Estimated by a model fitted to DFT

| Formula | Symmetry | Case | Method | Remark | Result |
|---|---|---|---|---|---|
| monoclinic HfO2 | - | N on O's site next to a vacancy of Hf | surrogate HSE06 | shallow levels aren't counted | transition level above valence band (+3/+1) 1.93 eV |
| HfZrO4 | Pc | substitutional B on the Zr site directly beside one Ti atom in place of a host Zr atom, an ordered alloy | estimated HSE06 | shallow levels aren't counted | -2/-3 charge-state transition energy above the VBM 5.13 eV |
| germanium | - | one Cr atom in an interstitial position in the first coordination shell of an extra F atom between lattice sites | ML-predicted HSE06 | shallow levels aren't counted | transition level for +1/0 relative to the VBM 0.39 eV |
| wurtzite AlN | - | As atom occupying a N site paired with a K atom at an interstitial site | ML-predicted HSE06 | shallow levels aren't counted | E(+3/+2) − E_VBM 0.2 eV |
| 4H-SiC | - | first-neighbour pair formed by Na at an interstitial site and the Co-on-C substitution | ML-predicted HSE06 | shallow levels aren't counted | (+1/0) level measured from the valence band maximum 1.36 eV |
| 2H-MoS2 | P63/mmc | substitutional As on the S site adjacent to an interstitial Co atom | estimated HSE06 | shallow levels aren't counted | (+1/0) level measured from the valence band maximum 0.01 eV |
| SiGe, ordered as zinc blende (the real alloy is random) | - | As substituting for Si and a single S atom replacing Si side by side | ML-predicted HSE06 | shallow levels aren't counted | (+2/+1) level measured from the valence band maximum 0.37 eV |
| hexagonal La2O3 | P-3m1 | one N atom in an interstitial position and the Ti-on-La substitution side by side | ML-HSE06 | shallow levels aren't counted | E(+4/+3) − E_VBM 1.46 eV |
| zircon (ZrSiO4) | - | Zn-on-Zr substitution next to the Sn_Si substitutional defect | surrogate HSE06 | shallow levels aren't counted | -2/-4 charge-state transition energy above the VBM 6.33 eV |
| α-quartz SiO2 | - | Y replacing a Si atom beside F on the O site | surrogate HSE06 | shallow levels aren't counted | transition level above valence band (+1/0) 1 eV |
| hexagonal GaN | - | complex of the S-on-N substitution and a vacancy on the Ga sublattice at nearest-neighbour separation | ML-predicted HSE06 | shallow levels aren't counted | transition level above valence band (+1/0) 1.01 eV |
| zinc-blende GaAs | - | Cl at an interstitial site and an extra Co atom between lattice sites on neighbouring sites | ML-HSE06 | shallow levels aren't counted | transition level above valence band (+2/0) 0.4 eV |
| bulk hexagonal BN | - | Ta on B's site next to interstitial C | ML-predicted HSE06 | shallow levels aren't counted | ε(-1/-2) − E_V 5.3 eV |
| quartz-type GeO2 | - | iron interstitial beside fluorine substituting for oxygen | estimated HSE06 | shallow levels aren't counted | thermodynamic +1/0 level above the valence band 3.74 eV |
| wurtzite ZnO | - | single P atom replacing O immediately neighbouring Mn on the Zn sublattice | ML-estimated HSE06 | shallow levels aren't counted | location of ε(+1/0) above the valence band edge 1.09 eV |
| monoclinic ZrO2 | - | complex of S substituting for O and W in place of one Zr atom | estimated HSE06 | shallow levels aren't counted | -1/-2 charge-state transition energy above the VBM 4.99 eV |
| β-Si3N4 | P63/m | O on N's site next to Zn on Si's site | ML-estimated HSE06 | shallow levels aren't counted | -1/-3 ionization level above the VBM 5.46 eV |
| bixbyite In2O3 | Ia-3 | complex of the N_O substitutional defect and substitutional S on the O site at nearest-neighbour separation | ML-predicted HSE06 | shallow levels aren't counted | transition level above valence band (+1/-1) 2.43 eV |
| rutile TiO2 | - | Nb substituting for Ti next to Zr substituting for Ti | estimated HSE06 | shallow levels aren't counted | ε(+1/0) above the valence band maximum 3.14 eV |
| diamond | - | nearest-neighbor pair of substitutional beryllium on the carbon sublattice and beryllium on the carbon site | estimated HSE06 | shallow levels aren't counted | transition level above valence band (0/-1) 1.9 eV |
| B1 MgO | - | Mg vacancy next to an O vacancy | ML-estimated HSE06 | shallow levels aren't counted | ε(+1/0) referenced to the valence band edge 0.41 eV |
| diamond cubic Si | Fd-3m | nearest-neighbour pair of a single O atom replacing Si and Mo at a site normally held by Si | estimated HSE06 | shallow levels aren't counted | (+2/+1) level measured from the valence band maximum 0.29 eV |
| cubic Y2O3 | Ia-3 | nearest-neighbor pair of a Co interstitial and a Co_i interstitial | ML-predicted HSE06 | shallow levels aren't counted | +1/0 level, VBM-referenced 4.22 eV |
| rutile SnO2 | - | C on O's site next to Mg on Sn's site | ML-HSE06 | shallow levels aren't counted | +4/+2 thermodynamic level (from VBM) 1.58 eV |
| Si2N2O | Cmc21 | complex of a single In atom replacing Si and interstitial H at nearest-neighbour separation | ML-estimated HSE06 | shallow levels aren't counted | ε(0/-2) − E_V 4.73 eV |
| α-Al2O3 | - | fluorine at an oxygen site beside beryllium replacing an aluminum atom | ML-HSE06 | shallow levels aren't counted | position of the 0/-2 level above the VBM 7.96 eV |
| wurtzite BeO | P63mc | Li substituting for Be paired with N replacing an O atom | surrogate HSE06 | shallow levels aren't counted | -1/-2 charge-state transition energy above the VBM 4.24 eV |
| crystalline InGaZnO4, with Ga and Zn ordered in rows | - | Ca substituting for Ga paired with La at a Ga site | estimated HSE06 | shallow levels aren't counted | location of ε(0/-1) above the valence band edge 0.74 eV |
| β-Ga2O3 | - | nearest-neighbor pair of a Co atom at an interstitial site and Sb substituting for Ga | ML-estimated HSE06 | shallow levels aren't counted | thermodynamic charge transition level (+3/+1) from the valence band 2.86 eV |
| 2H-WSe2 | P63/mmc | Ta at a site normally held by W as a nearest neighbour of the W interstitial | ML-predicted HSE06 | shallow levels aren't counted | transition level for +1/0 relative to the VBM 1.3 eV |
| hafnon, HfSiO4 | - | Ge substituting for Hf paired with the Hf vacancy | estimated HSE06 | shallow levels aren't counted | transition level above valence band (0/-2) 1.76 eV |
| cubic Sc2O3 | Ia-3 | vacancy left by a missing O atom next to As on the Sc sublattice | surrogate HSE06 | shallow levels aren't counted | +2/+1 charge-state transition energy above the VBM 3.52 eV |